# Machine-learning estimates for known or invented materials

| crystal | space group | case | theory | remark | result |
|---|---|---|---|---|---|
| Ag2Bi2PdO6 | C2/m | - | ML-r2SCAN | - | G-modulus 17.0 GPa |
| Tb2CaGe2 | P4/mbm | (301) surface plane | ML-PBEsol | - | workfunction 3.19 eV |
| Al2O3-Y2O3-SiO2-B2O3 glass (molar ratio 34.1:25.2:37.4:3.3) | - | - | ML-r2SCAN | a learned potential made the glass | low-frequency dielectric constant 10.0 |
| MgGa2SiN4 | I-42m | (102) surface | an ML model of the study of adsorption in HSE06 (starting from r2SCAN's structures) | - | H adsorption energy (HSE06) -0.82 eV |
| ordered Hg0.5Cd0.5SiAs2 | P2221 | - | ML-HSEsol | - | static dielectric constant 15.3 |
| LaSc3Au4O12 | P42/nmc | - | ML-r2SCAN | - | predicted Eg 1.80 eV |
| Au2TiTe3 | R3m | (10-17) surface plane | ML-r2SCAN+rVV10 | - | surface formation energy 0.40 J m⁻² |
| Li2CaH4 | Pbam | - | ML-r2SCAN+rVV10 | - | isotopically pure average lattice thermal conductivity at room temperature (r2SCAN, BTE) 6.3 W/(m·K) |
| IrF3 | R-3c | - | ML-HSE06 | - | electronic contribution to the dielectric constant 3.84 |
| HfMg6Si3O12 | Fdd2 | at a temperature of 300 K | ML-r2SCAN | - | lattice contribution to thermal conductivity in the isotopically pure limit 5.0 W/(m·K) |
| ScPSe2S2 | P-1 | (1-10) surface plane | ML-r2SCAN | - | VBM depth below vacuum 6.37 eV |
| Fe70Zr17Si13 glass | - | - | ML-r2SCAN | a learned potential made the glass; the modulus is about 15% above a fully relaxed glass's | Young's modulus (Y) 132 GPa |
| NaLiHfO3 | I213 | - | ML-PBEsol+U | - | static dielectric constant 15.3 |
| Fm-3m Au(111) on I41/amd HoPSe4(110) | - | - | ML-r2SCAN+rVV10 with HSE06 band edges | this method failed a lab check; 4f levels left out | Schottky barrier to the conduction band 0.57 eV |
| CuGaGeP3 | P1 | Ga and Ge on each other's sites, charge: 0 | ML-r2SCAN+rVV10 | - | ΔE for site exchange of a nearby atom pair -0.04 eV |
| BaAu2O4 | Cmmm | missing Ba atom | ML-r2SCAN with HSE06 band edges | further charges may be stable | (+/0) donor level above the valence band 0.42 eV |